Surrogate-model predictions

Within ML-estimated r2SCAN+rVV10, hexagonal Co(0001)/orthorhombic Ca3VN3(001) (remark: this method failed a lab check: work of separation) is found to have a separation work of 1.92 J/m^2.
trigonal La2O3(0001)/rhombohedral CrCl3(0001) was studied in ML-estimated r2SCAN+rVV10, where its separation work equals 0.27 J/m^2.